Properties predicted by machine learning for known or invented materials

compound	symmetry	method	result
Hf3MgO	Pm-3m, No. 221	ML-r²SCAN	density 11.0 g/cm³
Mg2Ti9NbN6	P2_1/c, No. 14	ML-r²SCAN	transverse sound speed 4.60 km/s
YRh4Ga3	R-3m	ML-r²SCAN	reflectance (650 nm) 50.8 %
CuMg2AlS4	Cm	ML-r²SCAN+rVV10	cohesive energy 4.21 eV/atom
Mn2BiTe6	P-31m	ML-r²SCAN+rVV10	absorption of a small sphere in water (400 to 700 nm) 15.5 μm²/μm³
MgP2	P43212	ML-r²SCAN	hole mass (in the ab plane) 1.87 m_e
SrAgP	I4_1md, No. 109	ML-r²SCAN+rVV10 shifted to the HSE06 gap	refractive index at 589 nm (along c) 4.00
Cu2F4ZnIn	R-3m, No. 166	ML-r²SCAN	highest plasma frequency 3.89 eV
YCuGa5	P4/mmm, No. 123	ML-r²SCAN	interband ε2 (1.25 eV) 35.2
AlInN2(100) (Pmc2_1) [wurtzite (11-20)] on top of Na3AgO2(001) (Ibam)	-	ML-r²SCAN+rVV10	shortest distance across 1.88 Å
KNiH3	Pm-3m, No. 221	ML-r²SCAN+U and HSE06	refractive index 2.33
Al2PAsO8	P2_1, No. 4	ML-r²SCAN+rVV10	net moment 0.000 μB per atom